Rough figures, taken from calculations and perturbed at random

- monoclinic HfO2 [P21/c], Sr_Hf-H_i complex: approximate HSE06 (remark: the host may rearrange around Sr_Hf–H_i(+2); a lower state of Sr_Hf–H_i(+2) may be missing; the host may rearrange around Sr_Hf–H_i(+1)) transition level above valence band (+2/+1) 0.63 eV
- α-Al2O3, substitutional Hf on the Al sublattice beside Ca substituting for Al: approximate HSE06 binding energy in the neutral charge state 6.33 eV